Estimated by a model fitted to DFT

| Crystal | Symmetry | System | Theory | Remark | Result |
|---|---|---|---|---|---|
| monoclinic HfO2 | - | Br_O-Li_i pair | estimated HSE06 | - | charge-conserving binding energy for Br_O(+3) + Li_i(+1) → Br_O–Li_i(+4) -0.35 eV |
| 3C-SiC | - | Be_Si-P_Si pair | ML-HSE06 | shallow levels aren't counted | ε(0/-1) above the valence band maximum 0.82 eV |
| ZrO2 | P42/nmc | migration of interstitial titanium, tetragonal, charge +4 | estimated HSE06 | - | kinetic barrier to long-range diffusion 2.59 eV |